Values estimated by a neural network for real and hypothetical materials (not simulated directly).

K3OI (100) grown on NiSi (111)
functional: ML-r2SCAN+rVV10
remark: this method failed a lab check
work of separation: 2.0 J/m²

glassy 94.7SiO2–5.3Nb2O5 (mol%)
functional: ML-r2SCAN meta-GGA
remark: a learned potential made the glass
static dielectric constant: 4.3

Ca7NbSi4O17F [Pc]
functional: ML-r2SCAN meta-GGA
estimated band gap: 4.4 eV

β-Al0.25In0.5Ga1.25O3/β-(AlxGa1−x)2O3 (x = 0.375) on β-Ga2O3(001)
functional: an ML model of a dielectric-dependent hybrid with spin–orbit coupling
remark: this method failed a lab check
electron barrier from the first layer into the second: 0.8 eV

monoclinic CoRh2Ir [Cm, No. 8], (010) surface plane
functional: ML-r2SCAN meta-GGA
work function: 4.9 eV

Si with an a-Al0.9Dy0.1O1.5 overlayer
functional: ML-r2SCAN with hybrid band edges
remark: a learned potential made the glass; this method failed a lab check; 4f levels left out
electron barrier: 1.6 eV

rhombohedral MgHg7Ni8O16 [R-3m, No. 166]
functional: ML-r2SCAN+U
bulk modulus: 134 GPa

Al0.9375Ga0.0625P0.75Sb0.25/GaP on Al0.9375Ga0.0625As(001)
functional: ML-HSE06 with spin–orbit coupling
remark: this method failed a lab check
electron barrier from the first layer into the second: 0.1 eV

WSi2–4H-SiC (000-1) interface
functional: ML-r2SCAN meta-GGA
interface energy: 2.5 J/m²

orthorhombic NdB2In4 [Cmmm, No. 65]
functional: ML-r2SCAN meta-GGA
remark: 4f levels left out
estimated band gap: 0.0 eV

CaHgSiS4 [I4/m]
functional: ML-r2SCAN+rVV10
mean electron mass: 0.4 electron masses

trigonal MnFeGe [P-3m1, No. 164], neutral germanium vacancy, Ge-rich chemical potentials
functional: ML-r2SCAN meta-GGA
defect formation energy: 1.4 eV

glassy 77.5TiO2–17.8HfO2–4.7P2O5 (mol%)
functional: ML-r2SCAN+rVV10
remark: a learned potential made the glass
formation energy: -3.3 eV/atom

Se20H17PO [P-1]
functional: ML-r2SCAN+rVV10
hole mass: 5 m_e

Sc2O3 [C2/m], Ge on Sc's site, in the growth that favours it most
functional: ML-r2SCAN with HSE06 band edges
remark: further charges may be stable
formation energy with Fermi level in mid gap: 0.3 eV

In0.625Al0.0625Ga0.3125As0.8125Sb0.1875/InxAl1−xAs (x = 0.5) on InP(001)
functional: ML-HSE06 with spin–orbit coupling
remark: this method failed a lab check
electron barrier from the first layer into the second: 0.5 eV

tetragonal Mg2CO4 [P4/nnc, No. 126]
functional: ML-r2SCAN meta-GGA
shear modulus: 60 GPa

P63/mmc VP(10-10) on R-3m AgInO2(11-20), fit 2
functional: ML-r2SCAN+rVV10 with HSE06 band edges
remark: this method failed a lab check
electron barrier: -0.1 eV

Ta (110)/As2Se3 (010) contact
functional: ML-r2SCAN+rVV10 with HSE06 band edges
remark: this method failed a lab check
electron barrier: 1.3 eV

V3Ir–InAs (110) interface
functional: ML-r2SCAN meta-GGA
interface energy: 1.3 J/m²

tetragonal GaNiOs2 [P4/mmm, No. 123], (211) surface plane
functional: ML-r2SCAN meta-GGA
work function: 4.8 eV

LaYCu3Sn3Au2 [Cmcm], neutral Cu vacancy, Cu-rich
functional: ML-r2SCAN meta-GGA
defect formation energy: 0.5 eV

bcc Ta, isolated Ru solute atom
functional: ML-r2SCAN meta-GGA
heat of solution from its element: -1.3 eV

Ba2InGa3TeSe6 [Cc]
functional: ML-r2SCAN+rVV10, quasi-harmonic to first order
mean linear thermal expansion at 300 K by r2SCAN: 15 10⁻⁶/K